Estimates for ideal, clean interfaces

Compound  Theory  Remark  Result
platinum (110)/niobium monoxide (100)  estimated r2SCAN+rVV10  -  work of interfacial separation 4.89 J/m²
Fd-3m LaMg2(100) on Pm-3m RuAl(100)  estimated r2SCAN+rVV10  -  work of interfacial separation 3.86 J/m²
Cmcm SrSn(111) on P6/mmm ZrB2(10-11)  estimated r2SCAN+rVV10  -  work of interfacial separation 1.67 J/m²
barium oxide (100)/praseodymium oxytelluride (101)  estimated r2SCAN+rVV10  -  work of interfacial separation 0.9 J/m²
VIr₃ (110)/PtIn₂ (111)  estimated r2SCAN+rVV10  -  work of interfacial separation 3.33 J/m²
Fm-3m Ca(111) on Cmce Ga(100)  estimated r2SCAN+rVV10  -  work of interfacial separation 1.93 J/m²
titanium nitride (001) coating on niobium monoxide (110)  estimated r2SCAN+rVV10  this method has passed no lab check, and failed one on pairs that react  work of separation (WoS) 2.41 J/m²
niobium-germanium (100)/calcium tungstate (001)  estimated r2SCAN+rVV10  this method failed a lab check: work of separation  work of interfacial separation 1.79 J/m²